Calculated results with some random noise added

3C-SiC, vacancy on the carbon site paired with a hydrogen interstitial | approximate HSE06 | binding energy with pair and constituents neutral 2.84 eV
β-Ga2O3, Sn-on-Ga substitution adjacent to the H interstitial | approximate HSE06 | neutral complex dissociation energy -0.21 eV
wurtzite AlN, Zn atom occupying an Al site beside Si replacing an Al atom | approximate HSE06 | binding energy with the Fermi level at the conduction band's bottom 0.04 eV
HfZrO4 in Pc, Y_Zr-Y_Zr complex, an ordered alloy | approximate HSE06 | binding energy, neutral complex from neutral partners 0.76 eV
α-GaN, P-on-N substitution adjacent to Cd at a site normally held by Ga | approximate HSE06 (remark: Cd_Ga–P_N(+5) can rearrange into a lower defect; Cd_Ga–P_N(+5) may not be converged; Cd_Ga–P_N can rearrange into a lower defect) | association energy for Cd_Ga(+1) + P_N(+1) + 3 h⁺ → Cd_Ga–P_N(+5) 2.87 eV
CaF2 in Fm-3m, Na on Ca's site next to O on F's site | approximate HSE06 | energy gain upon Na_Ca(-1) + O_F(-1) → Na_Ca–O_F(-2) -1.21 eV
HfO2 in Pca21, zirconium atom occupying a hafnium site beside lanthanum substituting for hafnium | approximate HSE06 | 0/-1 level, VBM-referenced 0.74 eV
alpha-quartz SiO2, Mg on Si's site next to P on Si's site | approximate HSE06 (remark: the host may rearrange around Mg_Si–P_Si(+2); the host may rearrange around Mg_Si(+1); a lower state of Mg_Si(+1) may be missing) | equilibrium binding energy at the valence band's top 0.87 eV
BN in F-43m, interstitial Li atom in charge state +1, zinc-blende | approximate r2SCAN | diffusion barrier (in all three dimensions) 1.79 eV
rhombohedral LaAlO3, Hf on Al's site next to Si on Al's site | approximate HSE06 | binding energy (positive if they attract) (Hf_Al(+1) + Si_Al(+1) → Hf_Al–Si_Al(+2)) -0.22 eV
diamond cubic Si in Fd-3m, one Ag atom in place of a host Si atom paired with one H atom in an interstitial position at nearest-neighbour distance | approximate HSE06 | transition level above valence band (0/-1) 0.92 eV
Sc2O3 in Ia-3, S(i) in the +2 charge state, bixbyite | approximate HSE06 | migration barrier (in all three dimensions) 1.53 eV